Machine-learning estimates, not calculations

At the estimated hybrid DFT (HSE06) level, the arsenic–germanium complex (As(Hf)–Ge(Si)) in zircon-type hafnium orthosilicate shows an association energy for Fermi energy at the valence band edge (isolated defects minus complex) of 0.04 eV.
At the estimated hybrid DFT (HSE06) level, Lu on Ge's site next to a vacancy of Ge in rutile GeO2 (P42/mnm) shows an association energy for (Lu(Ge)–V(Ge))⁻ from Lu(Ge)⁻ + V(Ge)⁰ (isolated defects minus complex) of 1.26 eV.
At the ML-estimated hybrid DFT (HSE06) level, the boron–beryllium complex (B(Hf)–Be(i)) in m-hafnium dioxide (remark: shallow levels aren't counted) shows an E(2+/+) - E_VBM of 0.32 eV.
According to estimated DFT (r2SCAN), diffusion of interstitial vanadium in rutile stannic oxide (P4_2/mnm, No. 136) (q=+1) has a migration barrier of 1.11 eV.
According to ML-estimated hybrid DFT (HSE06), Se on P's site next to a vacancy of Ga in zinc-blende GaP (F-43m) (remark: shallow levels aren't counted) has a donor ionization energy (+/0) of 2.2 eV.
According to estimated hybrid DFT (HSE06), the lithium–vacancy complex (Li(In)–V(P)) in zinc blende indium(III) phosphide has an association energy for neutral defects (isolated defects minus complex) of 2.43 eV.
At the ML-hybrid DFT (HSE06) level, the magnesium–niobium complex (Mg(Cd)–Nb(Cd)) in zinc blende cadmium(II) telluride (F-43m, No. 216) (remark: shallow levels aren't counted) shows an E(+/0) - E_VBM of 1.41 eV.
According to estimated hybrid DFT (HSE06), Ti on Ga's site next to interstitial Be in CuAu-I ordered InGaAs2 (P-4m2) (an ordered alloy) (remark: shallow levels aren't counted) has an E(3+/+) - E_VBM of 0.37 eV.